Surrogate-model predictions

We ran estimated r2SCAN+rVV10 on Fd-3m LaRh2(100) on P31c Si3N4(10-10) (remark: this method failed a lab check: work of separation) and found that its work of separation is 3.17 J/m².
When Im-3m Cr (111) on top of P63mc CdSe (0001)A is calculated with estimated r2SCAN+rVV10 (remark: this method failed a lab check: work of separation), the work of separation is 1.72 J/m².